Rough figures, taken from calculations and perturbed at random.

For the electron barrier height of the zinc/InGaP2(001) interface (remark: this method failed a lab check: a barrier's change between two contacts on one III–V crystal; this method failed a lab check: a barrier's change between two nitrides or other such compounds on Si or Ge), approximate r2SCAN with HSE06 band edges yields 0.6 eV.
What does approximate HSE06 give for the migration energy (Em) parallel to [0 1 0] of diffusion of interstitial Pd in orthorhombic F3Y (Pnma, orthorhombic, charge state +2, unpaired electrons: 2) (remark: If the spin changes on the way, to 0 unpaired electrons, the barrier in HSE06 could be as low as 1.63 eV)? about 1.7 eV.
The binding energy Eb for (Sr_Hf–Zr_Hf)²⁻ from Sr_Hf²⁻ + Zr_Hf⁰ (positive = bound) for the Sr_Hf–Zr_Hf center in orthorhombic HfO2 (Pca2_1), according to approximate HSE06, is 0.07 eV.
This section concerns Si migration by the vacancy mechanism in Ru (P63/mmc, hcp, on Ru's site, paired with a vacancy of Ru), whose diffusivity activation energy EA in approximate r2SCAN is about 4.49 eV.
The partitioning energy (bulk In0.5Al0.5P minus bulk In0.5Ga0.5P) for an interfacial B impurity occupying the Al, Ga or In site in the In0.5Al0.5P-on-In0.5Ga0.5P(001) heterostructure (1.55 × 10¹⁴ atoms per square centimeter), according to approximate r2SCAN, is about 0.1 eV.
What does approximate HSE06 give for the binding energy Eb for neutral defects (positive = bound) of the O_N–Zn_Ga center in wurtzite GaN (P6_3mc)? about 3.30 eV.
Next is an Al0.625Ga0.375As0.75Sb0.25/In0.1875Al0.0625Ga0.75As heterostructure on GaAs(001), where approximate HSE06 + SOC puts the electron barrier from Al0.625Ga0.375As0.75Sb0.25 into In0.1875Al0.0625Ga0.75As at about -0.49 eV.
Entry for Cl on S's site next to a vacancy of Zn in zinc-blende ZnS (F-43m): approximate HSE06 binding energy Eb for neutral defects (positive = bound) = 3.51 eV.
The approximate HSE06 value of the binding energy Eb for neutral defects (positive = bound) for Be on Ga's site next to interstitial H in beta-Ga2O3 (C2/m) is 4.11 eV.
For the maximum saddle-point energy of jumps in which the solute moves of diffusion of the Cl_O-V_O complex in rhombohedral AlLaO3 (R-3c, rhombohedral, charge state +3) (remark: The guest and the vacancy have formal charges of one sign, so they may repel, and be kept together only by the definition), approximate HSE06 yields 1.2 eV.
Entry for the Cl_O–Si_Zr center in m-O2Zr (remark: Cl_O–Si_Zr(+5) can rearrange into a lower defect; Cl_O–Si_Zr(+5) may not be converged; the host may rearrange around Cl_O–Si_Zr(+3); the host may rearrange around Cl_O–Si_Zr(+5)): approximate PBE0 (5+/3+) level relative to the valence band maximum = 0.60 eV.
The table lists the approximate HSE06 (+/0) level's depth below the conduction band minimum for the O_N–V_N center in wurtzite AlN (P6_3mc) as 1.32 eV.
Checked the approximate r2SCAN+rVV10 with HSE06 band edges electron barrier from Si2CN4 into MnS for the cubic manganese sulfide (100)/orthorhombic Si2CN4(100) interface and got about -2.08 eV.
For the segregation energy from bulk In0.25Ga0.75As of the In0.25Ga0.75As/GaAs(001) heterostructure with an interfacial As atom replaced by O (0.78 × 10¹⁴ atoms per square centimeter), approximate r2SCAN yields about 0.1 eV.
Next is the S_N–V_N center in 2H-AlN, where approximate HSE06 puts the binding energy Eb for EF at the CBM (positive = bound) at about 1.85 eV.
